Estimates, from a fitted model

For each compound: ML-estimated melting point [kelvins]; ML-estimated polycrystalline shear modulus [gigapascals]
LiTmS2: 1900 34.2
Os3Se: 1900 85
CsAuCl4: 560 4.86
LaPd2Cl7: 730 9.3
K2NaPtCl7: 710 8.0
Co3Rb2S4: 1300 17.7
AgInP2O6: 1200 32.1
Co10Fe3Ga4Ni6: 1400 69
CuF12H20N2O2Te14 (P2/c): 450 7.7
Al5Ag3S9: 1300 20.8
LaNi8P5: 1600 73
GdFe2Br9: 650 7.2
Rb2SiCl6: 720 6.4
AuOs (Pm-3m): 1800 94
PF3 (phosphorus trifluoride) (R-3): 180 3.61
HgCl3: 390 5.9